These calculated values have been blurred a little, so none is exact.

The approximate r2SCAN with HSE06 band edges result for the Φ$_{Bp}$ of Y$_{3}$Si$_{5}$/Si(111), with Hf segregation (remark: this method failed its lab check) is about 0.67 eV.
For Ge$_{i}$ migration in AlAs (aluminium arsenide) (+2 charge state), the energy barrier for three-dimensional migration at the approximate HSE06 level of theory is about 1.25 eV.
As for Hf$_{2}$Si(101) on top of MgGeN$_{2}$(100) (remark: this method failed a lab check: a barrier's change between two metals on one substrate), the Φ$_{Bn}$ with approximate r2SCAN+rVV10 with HSE06 band edges comes out at 1.7 eV.
The approximate HSE06 + spin-orbit coupling prediction for the valence band offset of Cd$_{0.9375}$Mg$_{0.0625}$S$_{0.9375}$Te$_{0.0625}$ with respect to Hg$_{0.5625}$Mg$_{0.4375}$S$_{0.75}$Se$_{0.25}$ of the Cd$_{0.9375}$Mg$_{0.0625}$S$_{0.9375}$Te$_{0.0625}$–Hg$_{0.5625}$Mg$_{0.4375}$S$_{0.75}$Se$_{0.25}$ heterointerface, pseudomorphic on InP(110) is 0.19 eV.
Approximate r²SCAN relative energy when substituting for Al in the first AlAs atomic layer (main interface site = 0) for Al- or Ga-site Si at the AlAs-on-GaAs(001) interface (1.56 x 10^14 cm^-2): about 0.00 eV.
For the work of separation for the Cr(110)/Li$_{2}$O(111) interface (remark: this method failed a lab check: a work of adhesion's change between two substrates), the approximate r2SCAN+rVV10 value is 0.72 J m⁻².
Within approximate HSE06, the E$_{bind}$ (neutral defects, energy cost of separating the pair) for a F–Y defect pair (F$_{O}$–Y$_{Sn}$) in romarchite (tin(II) oxide) (remark: F_O–Y_Sn(0) has rearranged away from the named sites) comes to 0.8 eV.
